Estimates from a network trained on simulations for real and hypothetical materials (not simulated directly)

1. orthorhombic W24Bi3Sn8In3Na3 (Pccm): ML-r²SCAN+rVV10 formation enthalpy 0.05 eV atom⁻¹
2. glassy Te-S-Sb-Ge (36 at.% S, 8 at.% Sb and 6 at.% Ge, balance Te): ML-r²SCAN+rVV10 (remark: a learned potential made the glass) elastic modulus 18.3 GPa